Machine-learning estimates, not calculations

* orthorhombic InS(100)/orthorhombic LaCrO3(100) interface: estimated r²SCAN+rVV10 W_sep 0.93 J/m²
* C2/m Nb2Se(100) on I4/mmm TiGa3(001): estimated r²SCAN+rVV10 W_sep 2.26 J/m²
* Pm-3m LaZn(110) on F-43m YNiBi(110): estimated r²SCAN+rVV10 (remark: this method failed a lab check: work of separation) W_sep 1.95 J/m²
* tetragonal MoO2(101)/orthorhombic SrCO3(100) interface: estimated r²SCAN+rVV10 (remark: this method failed a lab check: work of separation) W_sep 1.31 J/m²
* trigonal Co2AlSi2(01-11)/cubic LaMg(111) interface: estimated r²SCAN+rVV10 W_sep 2.35 J/m²
* hexagonal HfB2(10-11)/orthorhombic ThSe2(100) interface: estimated r²SCAN+rVV10 (remark: this method failed a lab check: work of separation) W_sep 1.14 J/m²
* L12 VRh3(100)/orthorhombic SrCO3(101) interface: estimated r²SCAN+rVV10 (remark: this method failed a lab check: work of separation) W_sep 0.98 J/m²
* Fm-3m Pd(110) on P63/mmc Cr2AlC(0001): estimated r²SCAN+rVV10 W_sep 4.99 J/m²
* B2 TiRe(110)/trigonal MgI2(01-11) interface: estimated r²SCAN+rVV10 (remark: this method failed a lab check: work of separation) W_sep 1.22 J/m²
* hexagonal C(0001)/cubic Mg3NF3(100) interface: estimated r²SCAN+rVV10 (remark: this method failed a lab check: work of separation) W_sep 0.39 J/m²
* R-3m RbTbSe2(10-11) on P-3m1 SrZn2As2(10-11): estimated r²SCAN+rVV10 W_sep 0.54 J/m²
* hexagonal Tb(10-11)/β-Lu2Si2O7(010) interface: estimated r²SCAN+rVV10 (remark: this method failed a lab check: work of separation) W_sep 1.66 J/m²
* fcc Ag(110)/tetragonal Hf5Te4(110) interface: estimated r²SCAN+rVV10 W_sep 1.27 J/m²
* hexagonal Ti(10-11)/rhombohedral B6P(10-11) interface: estimated r²SCAN+rVV10 (remark: this method failed a lab check: work of separation) W_sep 5.05 J/m²
* rhombohedral As(0001)/rhombohedral PdCoO2(01-12) interface: estimated r²SCAN+rVV10 W_sep 0.81 J/m²
* trigonal SrGeTeO6(11-20)/rhombohedral Ga2O3(10-11) interface: estimated r²SCAN+rVV10 W_sep 1.75 J/m²
* cubic TaC(100)/cubic Ge(110) interface: estimated r²SCAN+rVV10 (remark: this method failed a lab check: work of separation) W_sep 1.37 J/m²
* MoSi2-type TaNi2(001)/tetragonal SrTiN2(001) interface: estimated r²SCAN+rVV10 (remark: this method failed a lab check: work of separation) W_sep 1.45 J/m²
* P63/mmc Zr3Al3C5(0001) on P6/mmm YB2(11-20): estimated r²SCAN+rVV10 W_sep 2.75 J/m²
* trigonal SrZn2P2(0001)/trigonal Ge2Sb2Te5(0001) interface: estimated r²SCAN+rVV10 W_sep 0.5 J/m²
* cubic MgSe(100)/tetragonal ZnGeP2(100) interface: estimated r²SCAN+rVV10 W_sep 0.7 J/m²
* tetragonal CoGa3(001)/cubic SrZrO3(100) interface: estimated r²SCAN+rVV10 (remark: this method failed a lab check: work of separation) W_sep 1.5 J/m²
* cubic AcH2(110)/cubic RbCl(110) interface: estimated r²SCAN+rVV10 (remark: this method failed a lab check: work of separation) W_sep 0.39 J/m²
* hcp Lu(0001)/cubic BeS(111)B interface: estimated r²SCAN+rVV10 (remark: this method failed a lab check: work of separation) W_sep 2 J/m²
* B2 VTc(111)/cubic CoSi2(110) interface: estimated r²SCAN+rVV10 W_sep 4.5 J/m²
* orthorhombic Sb2S3(101)/tetragonal InGaP2(001) [zincblende (100)] interface: estimated r²SCAN+rVV10 W_sep 0.53 J/m²
* Fm-3m PtIn2(110) on P-6m2 WN(10-10): estimated r²SCAN+rVV10 W_sep 1.1 J/m²
* orthorhombic BaPd(010)/tetragonal PdHg(110) interface: estimated r²SCAN+rVV10 W_sep 1.39 J/m²
* cubic Fe(100)/orthorhombic BaTiO3(100) interface: estimated r²SCAN+rVV10 (remark: this method failed a lab check: work of separation) W_sep 3.21 J/m²
* Pnnm FeP2(101) on Amm2 KNbO3(100): estimated r²SCAN+rVV10 W_sep 0.43 J/m²
* B2 TiTc(110)/AuCu3-type TmIn3(110) interface: estimated r²SCAN+rVV10 W_sep 3.11 J/m²
* P-62m Pd2Ge(10-10) on P4132 Mo3Al2C(100): estimated r²SCAN+rVV10 W_sep 3.98 J/m²